Machine-learning estimates (not calculations)

* Pb(111) on HfGeO4(112) (scheelite structure): ML-r2SCAN+rVV10 with HSE06 band edges n-SBH 2.93 eV